Machine-learning estimates, not calculations

Q: What does ML-predicted HSE06 give for the first-neighbour pair formed by Ga occupying one O site and W at a site normally held by Al in theta-Al2O3?
A: The E_B (neutral) is 2.98 eV.

Q: What does ML-predicted HSE06 give for Al on Hf's site next to Mn on Hf's site in monoclinic HfO2?
A: The binding energy (positive if they attract) (Fermi level at the conduction band's bottom) is -0.22 eV.